Properties predicted by machine learning for known or invented materials (not simulated directly)

At the ML model of a dielectric-dependent hybrid with spin–orbit coupling level, the β-In₀.₅Al₁.₅O₃/β-Ga₀.₅Al₁.₅O₃ interface grown on β-Al₀.₂₅Ga₁.₇₅O₃(2̄01) (remark: this method failed a lab check) shows an E_c(β-Al₁.₅Ga₀.₅O₃) - E_c(β-Al₁.₅In₀.₅O₃) of 0.25 eV. At the ML model of a dielectric-dependent hybrid with spin–orbit coupling level, the LaScO₃/BiSc₀.₇₅Al₀.₂₅O₃ interface grown on LaGaO₃(001) (remark: this method failed a lab check) shows an E_c(BiAl₀.₂₅Sc₀.₇₅O₃) - E_c(LaScO₃) of -1.88 eV. According to an ML model of a dielectric-dependent hybrid with spin–orbit coupling, the Ba₀.₅Pb₀.₅Zr₀.₅Sn₀.₅O₃/SrTiO₃ interface grown on SrHfO₃(001) (remark: this method failed a lab check) has an E_c(SrTiO₃) - E_c(Ba₀.₅Pb₀.₅Zr₀.₅Sn₀.₅O₃) of -1.17 eV. According to an ML model of a dielectric-dependent hybrid with spin–orbit coupling, the PbGe₀.₇₅Ti₀.₂₅O₃/BiGaO₃ interface grown on NaTa₀.₂₅Sb₀.₇₅O₃(001) (remark: this method failed a lab check) has an E_c(BiGaO₃) - E_c(PbTi₀.₂₅Ge₀.₇₅O₃) of 0.64 eV. At the ML model of a dielectric-dependent hybrid with spin–orbit coupling level, the PbTiO₃/Sr₀.₅Pb₀.₅Zr₀.₅Ti₀.₅O₃ interface grown on KTaO₃(001) (remark: this method failed a lab check) shows an E_c(Sr₀.₅Pb₀.₅Zr₀.₅Ti₀.₅O₃) - E_c(PbTiO₃) of 0.86 eV. At the ML model of a dielectric-dependent hybrid with spin–orbit coupling level, β-Al1.5In0.5O3/β-AlIn0.5Ga0.5O3 on β-Ga2O3(010) (remark: this method failed a lab check) shows an E_c(β-AlIn₀.₅Ga₀.₅O₃) - E_c(β-Al₁.₅In₀.₅O₃) of -0.79 eV. According to an ML model of a dielectric-dependent hybrid with spin–orbit coupling, the β-AlGaO₃/β-Ga₀.₅Al₁.₅O₃ interface grown on β-Al₀.₅Ga₁.₅O₃(2̄01) (remark: this method failed a lab check) has an E_c(β-Al₁.₅Ga₀.₅O₃) - E_c(β-AlGaO₃) of 0.38 eV. At the ML model of a dielectric-dependent hybrid with spin–orbit coupling level, the β-Ga₂O₃/β-Ga₀.₇₅Al₁.₂₅O₃ interface grown on β-In₀.₂₅Ga₁.₇₅O₃(001) (remark: this method failed a lab check) shows an E_c(β-Al₁.₂₅Ga₀.₇₅O₃) - E_c(β-Ga₂O₃) of 1.04 eV. According to an ML model of a dielectric-dependent hybrid with spin–orbit coupling, the Y₀.₅La₀.₅ScO₃/NaSbO₃ interface grown on SrHf₀.₅Ge₀.₅O₃(001) (remark: this method failed a lab check) has an E_c(NaSbO₃) - E_c(La₀.₅Y₀.₅ScO₃) of -3.92 eV. At the ML model of a dielectric-dependent hybrid with spin–orbit coupling level, the CaTiO₃/KTaO₃ interface grown on PbGeO₃(001) (remark: this method failed a lab check) shows an E_c(KTaO₃) - E_c(CaTiO₃) of -0.32 eV. At the ML model of a dielectric-dependent hybrid with spin–orbit coupling level, the YSc₀.₇₅Ga₀.₂₅O₃/KNbO₃ interface grown on PrScO₃(001) (remark: this method failed a lab check) shows an E_c(KNbO₃) - E_c(YGa₀.₂₅Sc₀.₇₅O₃) of -3.34 eV. At the ML model of a dielectric-dependent hybrid with spin–orbit coupling level, the β-AlGaO₃/β-AlGa₀.₇₅In₀.₂₅O₃ interface grown on β-Ga₂O₃(010) (remark: this method failed a lab check) shows an E_c(β-AlIn₀.₂₅Ga₀.₇₅O₃) - E_c(β-AlGaO₃) of -0.47 eV. According to an ML model of a dielectric-dependent hybrid with spin–orbit coupling, Na0.5Ag0.5NbO3/SrHf0.25Sn0.75O3 on KTaO3(001) (remark: this method failed a lab check) has an E_c(SrHf₀.₂₅Sn₀.₇₅O₃) - E_c(Na₀.₅Ag₀.₅NbO₃) of 1.73 eV. According to an ML model of a dielectric-dependent hybrid with spin–orbit coupling, SrZr0.25Ge0.75O3/Ba0.5Pb0.5Zr0.5Ge0.5O3 on YGaO3(001) (remark: this method failed a lab check) has an E_c(Ba₀.₅Pb₀.₅Zr₀.₅Ge₀.₅O₃) - E_c(SrZr₀.₂₅Ge₀.₇₅O₃) of 0.09 eV. At the ML model of a dielectric-dependent hybrid with spin–orbit coupling level, the KTaO₃/LaSc₀.₇₅Al₀.₂₅O₃ interface grown on NaSbO₃(001) (remark: this method failed a lab check) shows an E_c(LaAl₀.₂₅Sc₀.₇₅O₃) - E_c(KTaO₃) of 2.71 eV. According to an ML model of a dielectric-dependent hybrid with spin–orbit coupling, SrTiO3/BaZr0.5Ti0.5O3 on SrTiO3(001) (remark: this method failed a lab check) has an E_c(BaZr₀.₅Ti₀.₅O₃) - E_c(SrTiO₃) of 0.34 eV.